crystal  functional  interface dipole [eV]
cubic ZnS(111)B covered by rhombohedral NiTiO3(0001), fit 3  ML-r2SCAN+rVV10  -0.7
orthorhombic LaInO3(110) covered by orthorhombic SrCaSi(100)  ML-r2SCAN+rVV10  -0.6
tetragonal Sr4P2O(101) covered by tetragonal BaNb4O6(001), fit 3  ML-r2SCAN+rVV10  1.0
hexagonal PbI2(0001) [4H polytype] covered by cubic CuCl(110)  ML-r2SCAN+rVV10  0.5
rhombohedral RbHoSe2(0001) covered by cubic PbSe(111)  ML-r2SCAN+rVV10  3.0
orthorhombic NiFe2O4(011) [spinel (111)] covered by face-centered cubic Rh(100)  ML-r2SCAN+rVV10  0.0
cubic GeTe(100) covered by trigonal MgO2H2(0001)  ML-r2SCAN+rVV10  -0.3
cubic CdF2(111) covered by tetragonal AgInS2(101), fit 2  ML-r2SCAN+rVV10  0.5
orthorhombic CaZrO3(010) covered by face-centered cubic Ac(100), fit 2  ML-r2SCAN+rVV10  0.6
trigonal SnSe2(0001) covered by body-centered cubic Nb(100)  ML-r2SCAN+rVV10  -1.8
P-3m1 CaZn2As2(0001) on Ama2 Sr2SnS4(100), fit 2  ML-r2SCAN+rVV10  1.4
hexagonal CuScO2(10-10) covered by trigonal BaMg2P2(0001)  ML-r2SCAN+rVV10  -0.1